Estimates for ideal, clean interfaces

Q: What does ML-predicted r2SCAN+rVV10 give for cubic TiC(100) deposited on cubic NaF(100) (remark: this method failed a lab check: work of separation)?
A: The W$_{sep}$ is 0.33 J/m².

Task: estimate the ML-predicted r2SCAN+rVV10 result for a Ba(110)/Li-ended LiAlO$_{2}$(101) stack (remark: this method failed a lab check: a work of adhesion's change between two substrates).
Answer: W$_{sep}$ 0.57 J/m²

Q: What does ML-predicted r2SCAN+rVV10 give for body-centered cubic V(110) deposited on trigonal Nd$_{2}$O$_{2}$Se(0001) (remark: this method failed a lab check: work of separation)?
A: The W$_{sep}$ is 2.1 J/m².

Q: What does ML-predicted r2SCAN+rVV10 give for orthorhombic ScAlN$_{2}$(100) [wurtzite (11-20)] deposited on orthorhombic AgCu$_{2}$PS$_{4}$(010)?
A: The W$_{sep}$ is 1.13 J/m².

Task: estimate the ML-predicted r2SCAN+rVV10 result for hexagonal NbN(10$\bar{1}$2) deposited on cubic ZnSe$_{2}$(100) (remark: this method failed a lab check: work of separation).
Answer: W$_{sep}$ 3.29 J/m²

Q: What does ML-predicted r2SCAN+rVV10 give for rhombohedral RbLuO$_{2}$(0001) deposited on tetragonal KN$_{3}$(100)?
A: The W$_{sep}$ is 0.31 J/m².

Task: estimate the ML-predicted r2SCAN+rVV10 result for P4132 Mo3Al2C(100) on Fm-3m InTe(100).
Answer: W$_{sep}$ 1.81 J/m²

Task: estimate the ML-predicted r2SCAN+rVV10 result for Pm-3m TbZn(110) on Fm-3m Co2FeAl(110).
Answer: W$_{sep}$ 3.18 J/m²